Estimates, from a fitted model

Columns: ML-estimated bulk modulus [gigapascals]; ML-estimated thermal conductivity [W/(m K)]; ML-estimated melting point [K]
Hf0.3Ti0.7B0.967 is 204 45.8 2700
In6.6Al0.4Te10 is 24.7 0.74 940
cubic DyO2 (Fm-3m) is 188 6.1 2400
CrPdO4 is 36.4 6.9 920
Nb2Bi4Se11 is 36.2 0.95 1100
cubic TbCr3Fe4O12 (Pn-3) is 207 5.5 1900
HfSi0.08Ge0.92O4 is 247 6.0 1900
Nd2(MoO4)3 is 63 2.10 1400
NdNiAsO0.87F0.13 is 107 2.52 1700
Sr2Eu(SO3)3 is 64 2.22 1100
Co0.25Pt1.75 is 270 48.0 1800
Ti3Ni2C is 182 5.9 1800
ReCNiRh is 296 17.8 1700
LiScBr3 is 19.7 1.21 880
Zr2GaN is 170 22.8 2200
CdTi7O12 is 190 2.75 1900
TiY is 60 14.8 1600
As9Cu is 41.5 3.89 720
V0.08Zr0.92SiS is 139 15.9 1900
cubic TlNiF3 (Pm-3m) is 84 2.58 1200
Sr2FeReO6 is 174 2.91 1800
Er0.6GdAl0.4O3 is 157 2.38 2400
DyTbAu2 is 90 19.0 1800
SrCu2P2K0.1H1.9O9 is 71 2.37 1200